| formula | method | electron injection barrier [eV] |
|---|---|---|
| Sb(0001)/M′-fergusonite-structured YTaO₄(010) stack | ML-r2SCAN+rVV10 with HSE06 band edges | 1.52 |
| Fe(110)/thortveitite-structured Sc₂Si₂O₇(110) stack | ML-r2SCAN+rVV10 with HSE06 band edges | 1.82 |
| Cu(001) on Al2SiO5(101) (andalusite structure) | ML-r2SCAN+rVV10 with HSE06 band edges | 2.73 |
| Pt₃Sn(111)/scheelite-structured HfGeO₄(001) stack | ML-r2SCAN+rVV10 with HSE06 band edges | 2.15 |
| Pd(001)/orthorhombic perovskite-structured LaInO₃(001) stack | ML-r2SCAN+rVV10 with HSE06 band edges | 2.07 |
| Rh(001)/zircon-structured ScPO₄(100) stack | ML-r2SCAN+rVV10 with HSE06 band edges | 2.53 |
| Be(0001)/SiO₂(001) (α-cristobalite type) stack | ML-r2SCAN+rVV10 with HSE06 band edges | 3.03 |
| Co(0001) on SiC(11−20) (4H structure) | ML-r2SCAN+rVV10 with HSE06 band edges | 1.49 |
| Fe(110)/Sr-terminated orthorhombic perovskite-structured SrZrO₃(010) stack | ML-r2SCAN+rVV10 with HSE06 band edges | 1.41 |
| Pd(111)/zircon-structured ZrSiO₄(100) stack | ML-r2SCAN+rVV10 with HSE06 band edges | 2.62 |
| Ca(111)/SiO₂(0001) (quartz type) stack | ML-r2SCAN+rVV10 with HSE06 band edges | 1.01 |
| Cu(001)/In₂O₃(0001) (corundum type) stack | ML-r2SCAN+rVV10 with HSE06 band edges | -0.30 |
| CoAl(110) on CaO(110) (rock salt structure) | ML-r2SCAN+rVV10 with HSE06 band edges | 1.98 |
| CoAl(110) on K-ended KMgF3(001) (cubic perovskite structure) | ML-r2SCAN+rVV10 with HSE06 band edges | 5.24 |
| Pt(111)/lithium niobate-structured LiTaO₃(101̄0) stack | ML-r2SCAN+rVV10 with HSE06 band edges | 2.26 |
| Nb(110)/B-type pentoxide-structured Nb₂O₅(100) stack | ML-r2SCAN+rVV10 with HSE06 band edges | 0.38 |
| CoAl(110)/SiO₂(110) (rutile type) stack | ML-r2SCAN+rVV10 with HSE06 band edges | 3.62 |
| Pd(001)/lithium niobate-structured LiTaO₃(101̄0) stack | ML-r2SCAN+rVV10 with HSE06 band edges | 2.06 |
| Pt(001) on YAlO3(010) (orthorhombic perovskite structure) | ML-r2SCAN+rVV10 with HSE06 band edges | 4.59 |
| Pt(001) on ZnWO4(010) (wolframite structure) | ML-r2SCAN+rVV10 with HSE06 band edges | 1.19 |
| CuZn(110)/β-NaFeO2-structured LiGaO₂(100) stack | ML-r2SCAN+rVV10 with HSE06 band edges | 1.79 |
| Be(0001)/orthorhombic perovskite-structured LaInO₃(001) stack | ML-r2SCAN+rVV10 with HSE06 band edges | 0.98 |
| Tl(0001) on YAlO3(100) (orthorhombic perovskite structure) | ML-r2SCAN+rVV10 with HSE06 band edges | 2.99 |
| CuZn(110)/zircon-structured YPO₄(100) stack | ML-r2SCAN+rVV10 with HSE06 band edges | 3.56 |